Q: What does ML-DFT-r2SCAN give for K₂Fe₂Po₂H₆PdRu in P2₁?
A: The hole mass is 2.9 m_e.

Q: What does ML-DFT-r2SCAN give for Np₂TeO₈ in C2/m?
A: The hole mass is 5 m_e.